Surrogate-model predictions

## cubic NaF(100) deposited on cubic ZrCoBi(100)
ML-estimated r²SCAN+rVV10 results
separation work: 0.55 J m⁻²

## rhombohedral PtCoO$_{2}$(01-12) deposited on monoclinic Pt$_{6}$Si$_{5}$(001)
ML-estimated r²SCAN+rVV10 results
separation work: 2.84 J m⁻²

## hexagonal MoC(10-10) deposited on trigonal Ni$_{2}$In$_{3}$(01-11)
ML-estimated r²SCAN+rVV10 results
separation work: 2.65 J m⁻²

## cubic Co$_{2}$FeSi(100) deposited on hexagonal CuS(0001)
ML-estimated r²SCAN+rVV10 results
separation work: 2.7 J m⁻²

## P42/mnm IrO2(110) on R-3m RbNdSe2(10-14)
ML-estimated r²SCAN+rVV10 results
remark: this method failed a lab check: work of separation
separation work: 1.38 J m⁻²

## hexagonal LaGa$_{2}$(10-12) deposited on monoclinic BiSe$_{2}$(100)
ML-estimated r²SCAN+rVV10 results
remark: this method failed a lab check: work of separation
separation work: 2.47 J m⁻²

## cubic Co$_{2}$FeSi(110) deposited on orthorhombic InGaN$_{2}$(100) [wurtzite (11-20)]
ML-estimated r²SCAN+rVV10 results
remark: this method failed a lab check: work of separation
separation work: 2.75 J m⁻²

## cubic Ag(111) deposited on orthorhombic As$_{2}$O$_{5}$(101)
ML-estimated r²SCAN+rVV10 results
remark: this method failed a lab check: work of separation
separation work: 1.29 J m⁻²

## cubic AgCl(100) deposited on tetragonal PbF$_{4}$(001)
ML-estimated r²SCAN+rVV10 results
separation work: 0.59 J m⁻²

## cubic Ba$_{3}$SnO(100) deposited on tetragonal Cu$_{2}$ZnGeTe$_{4}$(001)
ML-estimated r²SCAN+rVV10 results
remark: this method failed a lab check: work of separation
separation work: 1.93 J m⁻²

## hexagonal AlTi$_{4}$N$_{3}$(0001) deposited on tetragonal MoO$_{2}$(001)
ML-estimated r²SCAN+rVV10 results
separation work: 4.15 J m⁻²

## cubic Yb(100) deposited on cubic Ta(110)
ML-estimated r²SCAN+rVV10 results
separation work: 2.37 J m⁻²

## cubic YAg(111) deposited on hexagonal VP(10-10)
ML-estimated r²SCAN+rVV10 results
separation work: 2.58 J m⁻²

## Fm-3m LiH(100) on P-4m2 Si3Ge(110) [diamond structure (100)]
ML-estimated r²SCAN+rVV10 results
separation work: 0.82 J m⁻²

## Pm-3m ZrIr3(111) on P63/mmc Mg(0001)
ML-estimated r²SCAN+rVV10 results
separation work: 3.01 J m⁻²

## tetragonal TiAl$_{3}$(001) deposited on tetragonal Ba$_{2}$ZrO$_{4}$(001)
ML-estimated r²SCAN+rVV10 results
remark: this method failed a lab check: work of separation
separation work: 1.12 J m⁻²

## orthorhombic TlI(010) deposited on hexagonal AlN(0001)A
ML-estimated r²SCAN+rVV10 results
separation work: 1.02 J m⁻²

## BaNiO₃(101̄0) grown on SnSe(100) [Pnma]
ML-estimated r²SCAN+rVV10 results
separation work: 0.37 J m⁻²

## orthorhombic Pd$_{2}$B(101) deposited on rhombohedral NaHF$_{2}$(01-12)
ML-estimated r²SCAN+rVV10 results
remark: this method failed a lab check: work of separation
separation work: 0.38 J m⁻²

## orthorhombic Pd$_{2}$B(010) deposited on cubic TaRuSb(100)
ML-estimated r²SCAN+rVV10 results
remark: this method failed a lab check: work of separation
separation work: 2.62 J m⁻²

## cubic ZrB$_{12}$(111) deposited on hexagonal LiO(0001)
ML-estimated r²SCAN+rVV10 results
remark: this method failed a lab check: work of separation
separation work: 1.05 J m⁻²

## hexagonal Hf$_{3}$Al$_{3}$C$_{5}$(0001) deposited on cubic RbAu(110)
ML-estimated r²SCAN+rVV10 results
remark: this method failed a lab check: work of separation
separation work: 1.52 J m⁻²

## cubic K$_{2}$PdCl$_{6}$(111) deposited on cubic HgF$_{2}$(111)
ML-estimated r²SCAN+rVV10 results
separation work: 0.44 J m⁻²

## I4/mcm Fe2B(001) on R-3m Bi2Se3(0001)
ML-estimated r²SCAN+rVV10 results
remark: this method failed a lab check: work of separation
separation work: 1.83 J m⁻²